Estimates for ideal, clean interfaces

When Fm-3m Ir(100) on Pm-3m TiRu(100) is calculated with ML-predicted r²SCAN+rVV10, the ideal work of separation (W_sep) is 6.57 J/m2.

When orthorhombic TiSi(001)/cubic ZnS(111)A is calculated with ML-predicted r²SCAN+rVV10 (remark: this method failed a lab check: work of separation), the ideal work of separation (W_sep) is 1.4 J/m2.

We ran ML-predicted r²SCAN+rVV10 on orthorhombic Ru₄Si₃(001)/cubic Ba₃SnO(100) and found that its ideal work of separation (W_sep) is 2.24 J/m2.

When P-31c Ti3O(0001) on Pm-3m AuZn(110) is calculated with ML-predicted r²SCAN+rVV10, the ideal work of separation (W_sep) is 3.81 J/m2.

We ran ML-predicted r²SCAN+rVV10 on Ce(001) in contact with TiO₂(001) (brookite type) (remark: this method failed a lab check: a work of adhesion's change between two substrates) and found that its separation work is 2.38 J/m2.

We ran ML-predicted r²SCAN+rVV10 on P63/mmc Nb2GaC(0001) on Pm-3m Ni3Si(110) and found that its ideal work of separation (W_sep) is 5.03 J/m2.

We ran ML-predicted r²SCAN+rVV10 on cubic NbC(100)/TaN(11-20) (P-62m) and found that its ideal work of separation (W_sep) is 1.28 J/m2.

We ran ML-predicted r²SCAN+rVV10 on D88 Ti₅Si₃(10-11)/hexagonal Ti(10-10) and found that its ideal work of separation (W_sep) is 4.04 J/m2.

When rhombohedral NiS(11-20)/cubic AlP(110) is calculated with ML-predicted r²SCAN+rVV10 (remark: this method failed a lab check: work of separation), the ideal work of separation (W_sep) is 1.61 J/m2.

We ran ML-predicted r²SCAN+rVV10 on spinel MgIn₂S₄(100)/vacancy-ordered double perovskite Cs₂ZrCl₆(100) and found that its ideal work of separation (W_sep) is 0.22 J/m2.

When P63/mmc PtSn(10-10) on Pa-3 CuS2(100) is calculated with ML-predicted r²SCAN+rVV10, the ideal work of separation (W_sep) is 0.81 J/m2.

We ran ML-predicted r²SCAN+rVV10 on fluorite-type DyH₂(111)/bcc Ra(100) and found that its ideal work of separation (W_sep) is 0.73 J/m2.

When orthorhombic Pt₃Ge₂(100)/monoclinic YTaO₄(010) is calculated with ML-predicted r²SCAN+rVV10 (remark: this method failed a lab check: work of separation), the ideal work of separation (W_sep) is 0.87 J/m2.

We ran ML-predicted r²SCAN+rVV10 on 4H SiC(0001)B/orthorhombic Na₂PtO₂(011) and found that its ideal work of separation (W_sep) is 1.82 J/m2.

When P21/c As2S3(010) on Ama2 Sr2SnS4(010) is calculated with ML-predicted r²SCAN+rVV10, the ideal work of separation (W_sep) is 0.39 J/m2.

We ran ML-predicted r²SCAN+rVV10 on tetragonal MoSi₂(001)/cementite-type Cr₃C(001) and found that its ideal work of separation (W_sep) is 4.81 J/m2.

We ran ML-predicted r²SCAN+rVV10 on B20 PdGa(110)/cubic CaF₂(110) (remark: this method failed a lab check: work of separation) and found that its ideal work of separation (W_sep) is 0.62 J/m2.

When C15 MgCu₂(111)/hexagonal Re(10-11) is calculated with ML-predicted r²SCAN+rVV10, the ideal work of separation (W_sep) is 4.15 J/m2.

When cubic YH₂(110)/hexagonal Na₃Sb(0001) is calculated with ML-predicted r²SCAN+rVV10 (remark: this method failed a lab check: work of separation), the ideal work of separation (W_sep) is 0.81 J/m2.

We ran ML-predicted r²SCAN+rVV10 on hexagonal ZrB₂(10-11)/α-Al(100) and found that its ideal work of separation (W_sep) is 2.7 J/m2.

When monoclinic TaSe₃(10-1)/hexagonal InN(0001)B is calculated with ML-predicted r²SCAN+rVV10 (remark: this method failed a lab check: work of separation), the ideal work of separation (W_sep) is 0.56 J/m2.

When β-W(100)/tetragonal Ir₃Si(001) is calculated with ML-predicted r²SCAN+rVV10, the ideal work of separation (W_sep) is 6.83 J/m2.

When P63/mmc Ru(10-10) on P6/mmm TaB2(0001) is calculated with ML-predicted r²SCAN+rVV10, the ideal work of separation (W_sep) is 6.24 J/m2.

When Fm-3m TaC(100) on Fd-3m MgCu2(100) is calculated with ML-predicted r²SCAN+rVV10, the ideal work of separation (W_sep) is 2.24 J/m2.